ML estimates for real and hypothetical materials

- P63/mmc Ti(0001) on P4/nmm SnO(001): ML-r2SCAN+rVV10 (remark: this method failed a lab check) ideal work of separation (W_sep) 1.7 J/m^2
- BaSb2B2O7 (space group R32), Be(B), in the growth that favours it most: ML-r2SCAN with HSE06 band edges (remark: further charges may be stable) E_form (EF at midgap) 1.1 eV